formula & space group & system & theory & remark & result \\
\hline
Ho6Si2Ge6Rh5Au & P3m1 & - & ML-r²SCAN & - & modulus of rigidity 51 GPa \\
AlMgLiF6 & P-31c & - & ML-r²SCAN & - & ε(0) 5.76 \\
Pt4SeS3 & P-4m2 & N on S's site & ML-HSE06 & further charges may be stable & trap level Et − Ev (0/-) 0.46 eV \\
SiTiSrON glass (19.3 at.% Si, 15 at.% Ti, 2.2 at.% Sr, 48.9 at.% O and 14.6 at.% N) & - & - & ML-r²SCAN & a learned potential made the glass & estimated electronic band gap taking tail states into account 2.19 eV \\
Sr8Ge2RuRhO16 & I-4 & - & ML-PBE0 & - & ε∞ 3.99 \\
Ni3Si(100) (Pm-3m)/GaAs(110) (F-43m) interface, lattice match 2 & - & - & ML-r2SCAN+rVV10 & this method failed a lab check & work of separation W_sep 2.92 J/m2 \\
ordered Hf0.5Ti0.5S2 & P-1 & Ti-on-Hf antisite defect, at the defect's most favorable μ limit & ML-r2SCAN with HSE06 band edges & further charges may be stable & defect formation energy at mid-gap 0.22 eV \\
amorphous Si72Pb19Sr9 oxide & - & - & ML-r2SCAN+rVV10 & a learned potential made the glass & formation energy relative to the pure elements -2.79 eV/atom \\
a-Ti0.8Si0.2O1.71N0.19/1L MoS2 heterojunction & - & - & ML-r2SCAN with hybrid band edges & a learned potential made the glass; this method failed a lab check & conduction-band offset ΔEc (Ti0.8Si0.2O1.71N0.19 relative to MoS2) 0.65 eV \\
a-Ge0.8Ta0.2O2.1/GaN heterojunction & - & - & ML-r2SCAN with hybrid band edges & a learned potential made the glass; this method failed a lab check & conduction-band offset ΔEc (Ge0.8Ta0.2O2.1 relative to GaN) 1.26 eV \\
film of InGaAs2(100) (P-4m2) [zincblende (110)] on Ca3SnO(100) (Pm-3m) & - & - & ML-r2SCAN+rVV10 with HSE06 band edges & - & valence band offset (InGaAs2 relative to Ca3SnO) -1.08 eV \\
ZrO2 & P21/c & Ag-for-Zr substitution & ML-r²SCAN & further charges may be stable & trap level Et − Ev (+/0) 0.82 eV \\
Cu2Cs3O5 & Pbca & - & ML-r²SCAN & - & modulus of rigidity 8.3 GPa \\
junction between GaN and Zn0.75Cd0.25O on ZnO(10−10) & - & - & ML-HSE06 + SOC & this method failed a lab check & valence band offset (GaN relative to Cd0.25Zn0.75O) -0.10 eV \\
NaBiC2O6 & Pmc21 & - & ML-r²SCAN & - & estimated band gap 4.28 eV \\
Ba4O3F2 & R-3m & (0001) surface & ML-r²SCAN & - & E_vac − E_VBM 4.38 eV \\
WCrAlO6 & P-31c & - & ML-r2SCAN+U & - & E_form -2.56 eV/atom \\
Mo15V2Ca2O27 & P-42c & (110) face & ML-r²SCAN & - & E_surf 1.37 J/m2 \\
Ba3Sn on amorphous SiO2 & - & - & ML-r²SCAN & a learned potential made the glass & unrelaxed W_sep 2.54 J/m2 \\
film of AlAs(110) (F-43m) on SnO2(101) (P42/mnm), lattice match 2 & - & - & ML-r2SCAN+rVV10 with HSE06 band edges & - & valence band offset (AlAs relative to SnO2) 2.38 eV \\
P4/nmm BiOCl(001) on I41/amd In2S3(001) & - & - & ML-r2SCAN+rVV10 with HSE06 band edges & - & valence band offset (BiOCl relative to In2S3) -1.89 eV \\
Mn2NiPtSe4 & P4/mmm & - & ML-r2SCAN+rVV10 & - & plasma energy 2.53 eV \\
Ge-As-Se-Te glass (31 at.% As, 16 at.% Se and 13 at.% Te, balance Ge) & - & - & an ML model of a learned potential & - & mass density (ρ) 4.90 g/cm3 \\
Ru2Sr2O7 & Fd-3m & - & ML-PBEsol & - & bulk modulus 168 GPa \\
NiScSb & F-43m & C-for-Sb substitution & ML-r2SCAN with HSE06 band edges & further charges may be stable & trap level Et − Ev (0/-) 0.00 eV \\
amorphous Al49B42N9 & - & - & ML-r²SCAN & a learned potential made the glass & formation energy relative to the pure elements -0.17 eV/atom \\
Hf2PdO6 & Pnma & (010) face & ML-r2SCAN+rVV10 & - & E_vac − E_VBM 7.04 eV \\
K3B2Te4 & P1 & - & ML-r2SCANh & - & E_form -0.66 eV/atom \\
HfTi2N & C2/m & (510) surface & ML-r²SCAN & - & work function φ 3.98 eV \\
CuBSe2 & Pna21 & Mg-for-Cu substitution & ML-r2SCAN with HSE06 band edges & further charges may be stable & trap level Et − Ev (+/0) 2.23 eV \\
B-Lu-O glass (cation ratio B:Lu = 66:34) & - & - & ML-r2SCAN+rVV10 & a learned potential made the glass & E 74 GPa \\
a-Ta2O5/InGaSb2 heterojunction & - & - & ML-r2SCAN with hybrid band edges & a learned potential made the glass; this method failed a lab check & conduction-band offset ΔEc (Ta2O5 relative to InGaSb2) 1.99 eV \\